| crystal | space group | case | theory | remark | result |
|---|---|---|---|---|---|
| PrAl₃(BO₃)₄ | #2 | - | ML-DFT (r2SCAN) | - | electronic permittivity 3.18 |
| CoSb₂S₂O₄F₁₂(001) surface | #2 | from the bulk band edges | ML-r2SCAN+U+rVV10 | - | ionization potential 8.55 eV |
| Mg8ZnGa3As3N14 | Cc | Cu on Mg's site | ML-hybrid DFT (HSE06) | further charges may be stable | transition level above valence band (0/-1) 1.85 eV |
| NaGaSe₂(001) surface | #140 | - | ML-DFT (r2SCAN) | - | surface energy 0.30 J/m² |
| Cu₃PSe₄(110)/PrOBr(001) heterojunction | - | - | ML-r2SCAN+rVV10 with HSE06 band edges | 4f levels left out | valence offset (film less substrate) 2.60 eV |
| CsFePO₅ | #2 | one iron and one phosphorus atom with their lattice sites swapped, charge: 0 | ML-DFT (r2SCAN) | - | energy to exchange two nearby atoms 1.98 eV |
| film of Sc₃InN(100) on InGaAs₂(100) [zincblende (110)] | - | - | ML-r2SCAN+rVV10 | this method failed a lab check | work of separation 1.82 J/m² |
| interface of β-Al₀.₅In₀.₂₅Ga₁.₂₅O₃ with β-(Al₀.₇₅In₀.₂₅)₂O₃ on a (2̄01) β-Al₀.₅Ga₁.₅O₃ substrate | - | - | an ML model of a dielectric-dependent hybrid+SOC | this method failed a lab check | hole barrier from the first layer into the second 0.20 eV |
| ScPSe₄(001) surface | #2 | - | ML-r2SCAN+rVV10 | - | ionization potential 6.15 eV |
| CaTiF₅ | #122 | - | ML-r2SCAN+U | - | hole mass 26.5 m_e |
| KCl(110)/Zn₂SnO₄(010) [spinel (110)] heterojunction | - | - | ML-r2SCAN+rVV10 with HSE06 band edges | - | valence offset (film less substrate) -1.41 eV |
| LaAlTiO₅ | #15 | - | ML-hybrid DFT (HSE06) | - | predicted band gap 4.50 eV |
| Zr₂ScVCu₄As₆ | #166 | - | ML-DFT (r2SCAN) | - | plasma frequency 2.34 eV |
| SrPd₆K₄ | #187 | - | ML-DFT-PBEsol | - | formation energy -0.10 eV per atom |
| NaBiSnTe3 | P3m1 | (0001) surface | ML-r2SCAN+rVV10 | - | surface energy 0.39 J/m² |
| TbTiVN₄ | #129 | - | ML-DFT (r2SCAN) | - | formation energy -1.47 eV per atom |
| a-Ga₀.₁₁Ge₀.₁₆Te₀.₃S₀.₄₃ | - | - | ML-DFT (r2SCAN) | a learned potential made the glass | static dielectric constant 14.2 |
| Br in Cu at 550 K | - | - | ML-DFT (r2SCAN) | - | free energy of segregation to grain boundaries -1.14 eV |
| Rb2CdBr2Cl2 | I4/mmm | temperature: 300 | ML-r2SCAN+rVV10 | - | mean lattice thermal conductivity with one isotope of each element at 300 K by the Boltzmann equation in r2SCAN 0.81 W/(m K) |
| interface between YIn and CdS(0001) | - | - | ML-DFT (r2SCAN) | - | interface energy -2.15 J/m² |
| Ga2ZrIn | Fm-3m | (110) surface | ML-DFT (r2SCAN) | - | surface energy 0.80 J/m² |
| Hg0.1875Zn0.8125Se/In0.375Ga0.625As0.3125P0.6875 on GaAs(110) | - | - | ML-HSE06+SOC | this method failed a lab check | hole barrier from the first layer into the second -0.34 eV |
| Ta₆Tl₂Pd₂F₅ | #212 | - | ML-hybrid DFT (HSE06) | - | predicted band gap 0.00 eV |
| MgSrAuGe₃ | #69 | - | ML-DFT (r2SCAN) | - | predicted band gap 0.00 eV |
| amorphous silicon barium tellurium oxynitride (Ba/(Si+Ba+Te) = 0.39, Te/(Si+Ba+Te) = 0.12, N/(N+O) = 0.11) | - | - | ML-r2SCAN+rVV10 | a learned potential made the glass | Young's modulus 54 GPa |
| Rb₂TiMo₃O₁₂ | #5 | - | ML-DFT (r2SCAN) | - | hole mass 9.8 m_e |
| PdAs2 on GaN(10-10) | - | - | ML-r2SCAN with HSE06 band edges | this method failed a lab check | electron barrier 1.22 eV |
| 1L-HfSe₂/Y(101̄0) | - | - | ML-r2SCAN+rVV10 with HSE06 band edges | this method failed a lab check | electron barrier 0.24 eV |
| CaRu2B2 | I4/mmm | - | ML-DFT-PBEsol | - | formation energy -0.34 eV per atom |
| amorphous Co53Al32Y15 oxide | - | - | ML-DFT (r2SCAN) | a learned potential made the glass | static dielectric constant 13.0 |
| Y₂Hf₆Mg₇Zn | #229 | - | ML-DFT (r2SCAN) | - | bulk modulus 64 GPa |
| MgAl5Au3S8O2 | R-3m | - | ML-HSE06+D3 | - | predicted band gap 1.96 eV |